amorphous Sb37In30Te33 was studied in ML-r2SCAN+rVV10 (remark: a learned potential made the glass), where its mass density (ρ) equals 6.13 g cm⁻³. An yttrium atom occupying a strontium lattice site in SrSnO₃ [I4/mcm, tetragonal] was studied in ML-r2SCAN with HSE06 band edges (remark: further charges may be stable), where its (0/+1) donor level above the valence band equals 3.48 eV. Within ML-r2SCAN, NbAs [Cmcm, orthorhombic] is found to have a formation energy of -0.70 eV/atom. Within ML-r2SCAN, LiSr₂CuN₂ [P2₁, monoclinic] is found to have a r2SCAN-calculated ε_inf of 6.81. the PtCu₃(101̄1) surface [R3̄m, rhombohedral] was studied in ML-r2SCAN, where its electron work function equals 4.79 eV. La3RuN [Pnma] was studied in ML-r2SCAN, where its orientation-averaged linear expansion coefficient α(300 K) equals 9.1 ppm/K. Pt3InGe5 [Pnnm] was studied in ML-r2SCAN, where its predicted band gap Eg equals 0.00 eV. Within ML-r2SCAN, the Ca₂LaIn₉(001) surface [P4/mmm, tetragonal] is found to have a surface energy of 0.70 J/m². Ba₂CaPd [Immm, orthorhombic] was studied in ML-r2SCAN+rVV10, where its bulk modulus B0 equals 14.4 GPa. Within ML-r2SCAN+rVV10, amorphous silicon-arsenic-tellurium (42 at.% Si, 44 at.% As and 14 at.% Te) (remark: a learned potential made the glass) is found to have a mass density (ρ) of 4.01 g cm⁻³. BaGe2PN5 [Pna21] was studied in ML-r2SCAN+rVV10, where its valence-band hole effective mass equals 2.44 mₑ. the BiAsO₄(021) surface [Cmmm, orthorhombic] was studied in ML-r2SCAN, where its valence band maximum below the vacuum level equals 6.41 eV. Within ML-r2SCAN with HSE06 band edges, the SiGe(100)/LaPt₂ interface (remark: this method failed a lab check) is found to have an n-SBH of 0.58 eV. CsOsO₃N [Pnma, orthorhombic] (temperature: 300 K) was studied in ML-r2SCAN, where its phonon thermal conductivity of the isotopically pure crystal equals 0.62 W/m-K. Within ML-r2SCAN+rVV10 with HSE06 band edges, a film of trigonal Sb₂Te(0001) on orthorhombic MgSiN₂(100) (remark: this method failed a lab check) is found to have an n-SBH of 3.26 eV. Within ML-r2SCAN+rVV10, a rhombohedral Bi₂Te₂S(0001)/orthorhombic AlGaN₂(100) [wurtzite (11-20)] junction, coincidence cell 2 (remark: this method failed a lab check) is found to have a work of separation (WoS) of 0.41 J/m². Within ML-r2SCAN+U, NiCoMn2O6 [P321] is found to have an electron band mass of 1.69 mₑ. Within ML-r2SCAN, MgPt₂H₆ [Fm3̄m, cubic] is found to have a formation energy of -0.18 eV/atom. GeMo₃ [Pm3̄n, cubic] was studied in ML-r2SCAN, quasi-harmonic to first order, where its average linear CTE at 300 K (r2SCAN) equals 6.4 ppm/K. Within ML-HSE06 + spin-orbit coupling, Ge/Al₀.₂₅Ga₀.₇₅As₀.₈₇₅Sb₀.₁₂₅ grown on AlAs₀.₉₃₇₅P₀.₀₆₂₅(001) (remark: this method failed a lab check) is found to have a ΔEv (Ge relative to Al₀.₂₅Ga₀.₇₅As₀.₈₇₅Sb₀.₁₂₅) of 0.52 eV. SrV₂O₄ [Pmmn, orthorhombic] was studied in ML-r2SCAN+U and HSE06, where its electronic dielectric constant equals 4.18. GaAs₁₋ₓPₓ (x = 0.375)/AlP₁₋ₓSbₓ (x = 0.3125) grown on ZnSe₀.₅Te₀.₅(110) was studied in ML-HSE06 + spin-orbit coupling (remark: this method failed a lab check), where its ΔEc (AlP₀.₆₈₇₅Sb₀.₃₁₂₅ relative to GaAs₀.₆₂₅P₀.₃₇₅) equals 0.35 eV. Within ML-r2SCAN, the (010) surface of Cu2ZnHfTeSe3 [Cm] is found to have a surface energy of 0.47 J/m². the Mg₂Zn₄FeCuS₈(210) surface [Pc, monoclinic] was studied in ML-r2SCAN, where its valence band maximum below the vacuum level equals 5.64 eV. manganese in iridium at 400 K was studied in ML-r2SCAN, where its GB segregation free energy equals -0.19 eV. the YPO₄(100)–Pd(001) interface was studied in ML-r2SCAN+rVV10 with HSE06 band edges, where its n-SBH equals 4.22 eV. Within ML-r2SCAN, SrLaTcN₄ [Pbam, orthorhombic] (temperature: 300 K) is found to have a phonon thermal conductivity of the isotopically pure crystal of 2.60 W/m-K. The Au_La + La_Au antisite pair in LaY₂Au₂ [P4/mbm, tetragonal] (charge: 0) was studied in ML-r2SCAN, where its site-exchange energy for two neighboring atoms equals 1.68 eV. Within ML-r2SCAN with HSE06's shift, amorphous Al₃₁.₃Ca₆.₂B₃.₇O₅₈.₈ (remark: a learned potential made the glass; this method failed a lab check) is found to have a predicted Tauc bandgap Eg of 5.71 eV. Within ML-r2SCAN, Si₃IrGaGe₃ [R3, rhombohedral] is found to have a G of 65 GPa. monolayer GeS on Ir(100) was studied in ML-r2SCAN+rVV10, where its unrelaxed W_sep equals 3.47 J/m². Within ML-r2SCAN, the amorphous SiO₂/HfO₂ interface modified by an oxide layer of 75 at.% Th and 25 at.% Zr on a cation basis (remark: a learned potential made the glass; this method failed a lab check; the HfO2 is largely crystalline) is found to have a Vth shift of -0.334 V.